Neural-network predictions for possibly hypothetical materials (not calculations)

Within ML-r2SCAN+rVV10, Fm-3m Cu(100) on R-3m LaCuO2(01-12) (remark: this method failed a lab check) is found to have a work of separation per unit area of 1.2 J m-2.